ML estimates:

At the ML-r2SCAN+U+rVV10 level, NaBa3MoO6 (space group P-4m2) shows a ΔEf of -2.66 eV/atom. At the ML-HSE06+SOC level, In0.5Ga0.5P/In0.1875Ga0.8125As0.8125P0.1875 on GaAs(001) (remark: this method failed a lab check) shows a valence band lineup (In0.5Ga0.5P measured from In0.1875Ga0.8125As0.8125P0.1875) of -0.44 eV. At the ML-HSE06+SOC level, the AlSb0.0625As0.9375/In0.4375Ga0.5625As0.5P0.5 heterojunction, (110) orientation, at the in-plane lattice constant of Ge (remark: this method failed a lab check) shows a conduction band lineup (In0.4375Ga0.5625As0.5P0.5 measured from AlAs0.9375Sb0.0625) of -0.09 eV. According to ML-r2SCAN+rVV10, In3SnO6 (space group Ia-3) has a ΔEf of -1.75 eV/atom.